Surrogate-model predictions

| Compound | Theory | Remark | Work of separation W_sep [J m⁻²] |
|---|---|---|---|
| K (110)–Sb₂O₃ (100) interface | ML-predicted r2SCAN+rVV10 | this method failed a lab check: a work of adhesion's change between two substrates | 0.51 |
| CuAl₂ (211) grown on Pd (100) | ML-predicted r2SCAN+rVV10 | - | 4.83 |
| Ag(111) on TaB(111) (CrB structure) | ML-predicted r2SCAN+rVV10 | this method has passed no lab check, and failed one on pairs that react | 2.52 |
| LaSn₃ (100) grown on Dy (101̄0) | ML-predicted r2SCAN+rVV10 | - | 2.19 |
| Zr₃AlN (010) grown on Rb₂PtCl₆ (111) | ML-predicted r2SCAN+rVV10 | this method failed a lab check: work of separation | 2.04 |
| KTbS₂ (0001) grown on LaAsTe (100) | ML-predicted r2SCAN+rVV10 | - | 1.07 |
| Cu (111) grown on Na₂PtO₂ (010) | ML-predicted r2SCAN+rVV10 | this method failed a lab check: work of separation | 1.36 |
| Y₃Ge₄ (001) grown on Sb (0001) | ML-predicted r2SCAN+rVV10 | - | 0.94 |
| R-3m Pt3Te4(0001) on R-3m Y2C(0001) | ML-predicted r2SCAN+rVV10 | - | 2.16 |
| ZrN (100) grown on CaPtO₃ (001) | ML-predicted r2SCAN+rVV10 | this method failed a lab check: work of separation | 2.62 |
| Co₂Si (101) grown on Sr₃GaN₃ (101̄1) | ML-predicted r2SCAN+rVV10 | this method failed a lab check: work of separation | 1.61 |
| SrGa₄ (112) grown on InAs (110) | ML-predicted r2SCAN+rVV10 | this method failed a lab check: work of separation | 1.09 |
| Ir₂P (100) grown on In (001) | ML-predicted r2SCAN+rVV10 | - | 3.49 |
| Pd (001)–NiSi₂ (110) interface | ML-predicted r2SCAN+rVV10 | this method has passed no lab check, and failed one on pairs that react | 4.12 |
| Cu₂CdSnTe₄ (001) grown on LaCuO₂ (011̄2) | ML-predicted r2SCAN+rVV10 | - | 0.61 |
| Fe₃Al (100) grown on ScSb (100) | ML-predicted r2SCAN+rVV10 | - | 2.74 |